crystal & method & remark & result \\
\hline
I-4 ZnIn2Te4(100) on C2/m P2S3(201) & ML-r2SCAN+rVV10 with HSE06 band edges & - & valence band offset ΔE$_v$ (positive if lower in P$_2$S$_3$) 0.11 eV \\
trigonal SrMg$_2$N$_2$(0001)/monoclinic yttrium orthosilicate (10-1) stack & ML-r2SCAN+rVV10 with HSE06 band edges & - & valence band offset ΔE$_v$ (positive if lower in Y$_2$SiO$_5$) 3.31 eV \\
loellingite iron diarsenide (101)/rhombohedral Ca$_2$PI(10-14) stack & ML-r2SCAN+rVV10 with HSE06 band edges & - & valence band offset ΔE$_v$ (positive if lower in Ca$_2$PI) 0.58 eV \\
cubic carbon(100)/tetragonal lanthanum oxychloride (001) stack & ML-r2SCAN+rVV10 with HSE06 band edges & - & valence band offset ΔE$_v$ (positive if lower in LaOCl) 1.20 eV \\
tetragonal Cs$_2$HgO$_2$(101)/hexagonal tungsten diselenide (0001) stack & ML-r2SCAN+rVV10 with HSE06 band edges & - & valence band offset ΔE$_v$ (positive if lower in WSe$_2$) 0.40 eV \\
tetragonal Ca$_2$ZnN$_2$(001)/tetragonal lead titanate (100) stack & ML-r2SCAN+rVV10 with HSE06 band edges & - & valence band offset ΔE$_v$ (positive if lower in PbTiO$_3$) 1.12 eV \\
C2/c Lu2SiO5(20-1) on F-43m VFeSb(110) & ML-r2SCAN+rVV10 with HSE06 band edges & - & valence band offset ΔE$_v$ (positive if lower in VFeSb) -3.52 eV \\
cubic zirconia(110)/trigonal samarium oxysulfide (01-11) stack & ML-r2SCAN+rVV10 with HSE06 band edges & 4f levels left out & valence band offset ΔE$_v$ (positive if lower in Sm$_2$O$_2$S) -1.05 eV \\